Surrogate-model predictions

Compound; Theory; Remark; Work of separation per unit area [J m⁻²]
Pd (110) grown on NbAs (103); surrogate r2SCAN+rVV10; -; 3.2
LiTl (100) grown on YSF (0001); surrogate r2SCAN+rVV10; this method failed a lab check: work of separation; 1.1